antifluorite K2Te, Cl-on-Te substitution, at the defect's most favorable μ limit
functional: ML-r²SCAN+rVV10 with HSE06 band edges
remark: further charges may be stable
energy of defect formation with the Fermi level at the gap centre: -0.2 eV

amorphous Si–Sb–S (8 at.% Si, 7 at.% Sb and 85 at.% S)
functional: an ML model of a learned potential
volumetric mass density: 2.2 g/cm3

BeCu/F-terminated diamond(111) interface
functional: ML-r²SCAN with HSE06 band edges
remark: this method failed a lab check
n-SBH: 0.6 eV

NbP(001) deposited on AlP(111)A
functional: ML-r²SCAN+rVV10 with HSE06 band edges
remark: this method failed a lab check
n-SBH: 0.8 eV

ScAgGa (space group P-4m2, #115)
functional: ML-DFT-r2SCAN
estimated energy gap: 0.0 eV

MnTe(11-20)/cubic CdSe(111)A
functional: ML-r²SCAN+rVV10 with HSE06 band edges
ΔEv (MnTe relative to CdSe): 1.2 eV

amorphous Si51Sr34P15 oxide
functional: ML-r²SCAN+rVV10
remark: a learned potential made the glass
volumetric mass density: 3.2 g/cm3

CaMgSi (space group Pnma), P on Si's site
functional: ML-DFT-HSE06
remark: further charges may be stable
(+/0) level relative to the valence band maximum: 0.3 eV

Zr2Ga/BAs(110) interface
functional: ML-DFT-r2SCAN
interfacial energy: 0.0 J/m²

Cs4Ta2I5Br5ClF (space group Pm, #6)
functional: ML-r²SCAN+rVV10
estimated energy gap: 1.1 eV

Cs2ThMo3O12 (space group Pnnm, #58)
functional: ML-PBE0
optical dielectric constant: 3.0

Rh(110)–1L-phosphorene interface
functional: ML-r²SCAN+rVV10 with HSE06 band edges
remark: this method failed a lab check
n-SBH: 0.6 eV

monolayer WSSe (Se side down) on Co(0001)
functional: ML-r²SCAN+rVV10 with HSE06 band edges
remark: this method failed a lab check
n-SBH: 0.9 eV

FePt(001) deposited on Ba2ZnN2(001)
functional: ML-r²SCAN+rVV10 with HSE06 band edges
remark: this method failed a lab check
n-SBH: 0.8 eV

Al4Zn2Co2HgO12 (space group P-1, #2)
functional: ML-r²SCAN+U
remark: without LO-TO splitting
highest optical phonon frequency at Γ: 792 1/cm

P63/mmc Lu(10-10) on Immm RbO(011)
functional: ML-r²SCAN+rVV10 with HSE06 band edges
remark: this method failed a lab check
n-SBH: 2.5 eV